spinel CrFeO$_{4}$Zn in Imma, #74; ML-r²SCAN+U and HSE06; total (electronic + ionic) dielectric constant: 12
NbO$_{40}$Ta$_{7}$V$_{8}$ in Cc, #9; ML-r²SCAN+rVV10; rigidity modulus: 43 GPa